Surrogate-model predictions

crystal	system	theory	migration barrier [eV]
ZnTe	interstitial Re diffusion, charge state 0	surrogate HSE06 hybrid DFT	1.08